Surrogate-model predictions

Crystal & Theory & Remark & Result \\
\hline
Ni$_{3}$C(10-14) (R-3c)/HfRu(110) (Pm-3m) stack & ML-estimated r2SCAN+rVV10 & - & work of separation (WoS) 4.56 J/m² \\
Rh(111) on VSi2(0001) (C40 structure) & ML-estimated r2SCAN+rVV10 & this method has passed no lab check, and failed one on pairs that react & interfacial cleavage energy 4.84 J/m² \\
MoTe$_{2}$(0001) (P6$_{3}$/mmc)/SrMg$_{2}$Sb$_{2}$(0001) (P-3m1) stack & ML-estimated r2SCAN+rVV10 & - & work of separation (WoS) 0.37 J/m² \\
Ga(001) (Cmce)/BaS(100) (Fm-3m) stack & ML-estimated r2SCAN+rVV10 & this method failed a lab check: work of separation & work of separation (WoS) 0.63 J/m² \\